Estimated by a model fitted to DFT

Within ML-estimated HSE06, a complex of Bi in place of one Si atom and an extra, interstitial Cl atom in diamond cubic Si (remark: shallow levels aren't counted) is found to have a transition level below conduction band (+2/0) of 0.53 eV. As occupying one Sn site directly beside the Cu_Sn substitutional defect in rutile SnO2 was studied in estimated HSE06, where its fixed-charge binding energy (q = -2) equals 1.52 eV. A nearest-neighbor pair of a N atom occupying an O site and a Ca_La substitution in rhombohedral LaAlO3 was studied in ML-predicted HSE06, where its binding energy (positive if they attract) (between neutral defects) equals 1.35 eV. Substitutional sulfur on the oxygen sublattice paired with interstitial fluorine in quartz-type GeO2 was studied in estimated HSE06, where its pair binding energy (S_O(+2) + F_i(+1) → S_O–F_i(+3)) equals 2.37 eV. Within ML-predicted HSE06, a N atom occupying a S site next to substitutional Si on the Zn sublattice in zinc-blende ZnS (remark: shallow levels aren't counted) is found to have a position of the +1/-1 level above the VBM of 2.91 eV. Within surrogate HSE06, Li occupying one Ga site with interstitial Cr as its nearest neighbour in β-Ga2O3 is found to have a binding energy (positive if they attract) (Li_Ga(-2) + Cr_i(+2) → Li_Ga–Cr_i(0)) of 2.75 eV. Within surrogate HSE06, a complex of In on the Si site and Y substituting for Si in beta-Si3N4 is found to have a binding energy for E_F pinned at the conduction band's bottom of -0.7 eV. The As_Ge-C_i pair in diamond-cubic Ge in Fd-3m was studied in surrogate HSE06 (remark: shallow levels aren't counted), where its thermodynamic +1/0 level above the valence band equals 0.38 eV. Within ML-r2SCAN, interstitial Mn in the +1 charge state in Al2O3 (θ-phase) is found to have a rate-limiting migration barrier of 0.36 eV. Si at a site normally held by In and the Mo-on-In substitution side by side in zinc-blende InP in F-43m was studied in surrogate HSE06, where its reaction energy gain for Mo_In(0) + Si_In(+1) → Mo_In–Si_In(+1) equals 0.05 eV. Within surrogate HSE06, the Ga_Si substitutional defect paired with interstitial H at nearest-neighbour distance in α-quartz SiO2 (remark: shallow levels aren't counted) is found to have a transition level above valence band (+1/0) of 0.23 eV. One F atom in an interstitial position with a single As atom replacing N as its nearest neighbour in wurtzite GaN in P63mc was studied in ML-predicted HSE06 (remark: shallow levels aren't counted), where its transition level below conduction band (+1/-1) equals 1.95 eV. The first-neighbour pair formed by a single Na atom replacing In and the F interstitial in InGaZnO4 in P2/m (an ordered alloy) was studied in ML-HSE06 (remark: shallow levels aren't counted), where its position of the 0/-1 level above the VBM equals 0.92 eV. Within estimated r2SCAN, vacancy-mediated P diffusion in HfSiO4 in I41/amd (zircon-type, on O's site, paired with a vacancy of O, charge -1) is found to have a hopping barrier for long-range diffusion of 3.96 eV. A nearest-neighbor pair of Sn replacing a Si atom and a C_N substitution in Si2N2O in Cmc21 was studied in estimated HSE06, where its binding energy (positive if they attract) (C_N(-1) + Sn_Si(-2) → C_N–Sn_Si(-3)) equals -1.2 eV. Within ML-estimated HSE06, a single F interstitial next to the Li_i defect in 3C-SiC in F-43m is found to have a complex binding energy, F_i(+1) + Li_i(+1) → F_i–Li_i(+2) of 0.15 eV. Within estimated HSE06, a nearest-neighbor pair of Zr in place of one Sc atom and Sn in place of one Sc atom in bixbyite Sc2O3 is found to have a binding energy of the 0 complex of 0.41 eV. Substitutional Ga on the N site paired with the Zn_B substitutional defect at nearest-neighbour distance in hexagonal BN was studied in estimated HSE06 (remark: shallow levels aren't counted), where its E(0/-1) − E_VBM equals 3.76 eV. The +2 state of Zn_i in C (diamond-cubic) was studied in ML-estimated r2SCAN, where its migration barrier equals 1.23 eV. Ag in interstitial configuration with charge 0 in HfZrO4 in Pc (ordered ferroelectric) was studied in ML-predicted HSE06, where its activation energy for migration equals 1.09 eV. Within estimated HSE06, the nearest-neighbour configuration of one Ca atom in place of a host Zr atom and one Be atom in place of a host Zr atom in baddeleyite (ZrO2) (remark: shallow levels aren't counted) is found to have a thermodynamic -1/-2 level above the valence band of 1.42 eV. Within surrogate HSE06, the Cu_i-Na_i pair in monoclinic HfO2 in P21/c is found to have a binding energy associated with Cu_i(+1) + Na_i(+1) → Cu_i–Na_i(+2) of -0.01 eV. A Se_O substitution next to Sn at a Ce site in ceria (CeO2) was studied in ML-estimated HSE06, where its fixed-charge binding energy (q = 0) equals 0.86 eV. A single Ge atom replacing Al in the first coordination shell of O at an interstitial site in 2H-AlN was studied in ML-predicted HSE06, where its binding energy (positive if they attract) (Ge_Al(+1) + O_i(0) → Ge_Al–O_i(+1)) equals -0.04 eV.